Values estimated by a neural network for possibly hypothetical materials:

Task: estimate the ML-r2SCAN meta-GGA result for a film of crystalline SiC on ZrO2 (remark: a learned potential made the glass; this method failed a lab check).
Answer: effective work function 3.90 eV

Task: estimate the ML-r2SCAN meta-GGA result for a film of crystalline Hf3ScN4 on Al2O3 (remark: a learned potential made the glass; this method failed a lab check).
Answer: effective work function 4.91 eV

Task: estimate the ML-r2SCAN meta-GGA result for crystalline W3TiN4 on amorphous HfSiO4 (remark: a learned potential made the glass; this method failed a lab check).
Answer: effective work function 5.05 eV

Task: estimate the ML-r2SCAN meta-GGA result for crystalline V3Ta on amorphous SiO2 (remark: a learned potential made the glass; this method failed a lab check).
Answer: effective work function 3.95 eV

Task: estimate the ML-r2SCAN meta-GGA result for Nb3Be on amorphous ZrO2 (remark: a learned potential made the glass; this method failed a lab check).
Answer: effective work function 3.92 eV

Q: What does ML-r2SCAN meta-GGA give for a film of crystalline Mo3ScN4 on ZrO2, interfacial oxygen 7 nm⁻² (remark: a learned potential made the glass; this method failed a lab check)?
A: The effective work function is 4.97 eV.

Q: What does ML-r2SCAN meta-GGA give for Ir3Sc on amorphous Al2O3 with 4.5 O/nm² between them (remark: a learned potential made the glass; this method failed a lab check)?
A: The effective work function is 4.76 eV.

Task: estimate the ML-r2SCAN meta-GGA result for a film of CoY on HfO2 (remark: a learned potential made the glass; this method failed a lab check).
Answer: effective work function 3.30 eV

Q: What does ML-r2SCAN meta-GGA give for a film of Ba3In on HfSiO4 (remark: a learned potential made the glass; this method failed a lab check)?
A: The effective work function is 3.60 eV.

Q: What does ML-r2SCAN meta-GGA give for a film of BeRh on Al2O3 (remark: a learned potential made the glass; this method failed a lab check)?
A: The effective work function is 4.31 eV.

Q: What does ML-r2SCAN meta-GGA give for a film of crystalline Ta3TiN4 on ZrO2 (remark: a learned potential made the glass; this method failed a lab check)?
A: The effective work function is 3.97 eV.

Q: What does ML-r2SCAN meta-GGA give for a film of crystalline Ru3ScN4 on HfO2 (remark: a learned potential made the glass; this method failed a lab check)?
A: The effective work function is 4.08 eV.

Task: estimate the ML-r2SCAN meta-GGA result for La3Nb on amorphous ZrO2 with 2 O/nm² between them (remark: a learned potential made the glass; this method failed a lab check).
Answer: effective work function 3.51 eV

Q: What does ML-r2SCAN meta-GGA give for a film of crystalline TaC on HfSiO4 (remark: a learned potential made the glass; this method failed a lab check)?
A: The effective work function is 4.24 eV.

Task: estimate the ML-r2SCAN meta-GGA result for Sr3Ru on amorphous ZrO2 (remark: a learned potential made the glass; this method failed a lab check).
Answer: effective work function 3.54 eV

Task: estimate the ML-r2SCAN meta-GGA result for Sn3Ni on amorphous HfO2 (remark: a learned potential made the glass; this method failed a lab check).
Answer: effective work function 4.32 eV